Approximate values from a learned model for materials that may not exist (not first-principles results):

According to ML-r2SCAN, F<sub>20</sub>Ge<sub>2</sub>K<sub>6</sub>Sn (space group Pmc2<sub>1</sub>) has a hole mass of 37 m_e.
According to ML-r²SCAN+rVV10, CHf<sub>3</sub>O<sub>4</sub> (space group R-3m) has a hole mass of 0.95 m_e.
At the ML-r²SCAN+rVV10 level, ClIInK (space group P4mm) shows a hole mass of 0.318 m_e.
According to ML-HSE06 with spin-orbit coupling where it matters, averaged at 300 K, over all directions, Hf<sub>3</sub>N<sub>5</sub>Tm (space group P-3) has an avg. m<sub>h</sub>* at the HSE06 level of 0.75 m_e.
At the ML-r2SCAN level, ClF<sub>8</sub>Fr<sub>2</sub>I (space group Immm) shows a hole mass of 12.0 m_e.
At the ML-r2SCAN level, BiIn<sub>15</sub>O<sub>40</sub>Pb<sub>8</sub> (space group Cm) shows a hole mass of 4.4 m_e.
At the ML-r2SCAN level, CuNaPuSe<sub>3</sub> (space group Cmcm) shows a hole mass of 1.92 m_e.
At the ML-r²SCAN, averaged at 300 K, over all directions level, SrRu4O9 (space group Pmmn) shows a direction-averaged hole mass of 4.9 m_e.
According to ML-r2SCAN, O<sub>2</sub>Pd (space group P-3m1) has a hole mass of 2.91 m_e.
At the ML-r2SCAN level, Cu<sub>2</sub>HgS<sub>4</sub>Ti (space group P-42m) shows a hole mass of 1.09 m_e.
According to ML-r²SCAN+rVV10, HgAl2C8N8 (space group P-3m1) has a hole mass of 5.6 m_e.
According to ML-r2SCAN, BaMg(TeO3)2 (space group Pnma) has a hole mass of 2.07 m_e.
According to ML-r²SCAN+rVV10, C9H18N4O6 (space group P1) has a hole mass of 9.8 m_e.
At the ML-r2SCAN level, F<sub>2</sub>O<sub>3</sub>SnSr<sub>2</sub> (space group P4/nmm) shows a hole mass of 1.49 m_e.
According to ML-r²SCAN+rVV10, Cd<sub>4</sub>In<sub>4</sub>SSn<sub>2</sub>Te<sub>11</sub> (space group I-4) has a hole mass of 0.85 m_e.
At the ML-r2SCAN level, K<sub>2</sub>La<sub>3</sub>O<sub>9</sub>Pd<sub>3</sub>Rb (space group P-3) shows a hole mass of 5.9 m_e.